Estimated by a model fitted to DFT

| Formula | Symmetry | System | Functional | Remark | Result |
|---|---|---|---|---|---|
| monoclinic Ga2O3 | - | In_Ga-Mn_Ga complex | estimated HSE06 | shallow levels aren't counted | transition level for +1/0 relative to the VBM 1.7 eV |
| wurtzite AlN | P63mc | Li_Al substitutional defect next to one Lu atom in place of a host Al atom | estimated HSE06 | - | binding energy evaluated at the valence band's top 0.56 eV |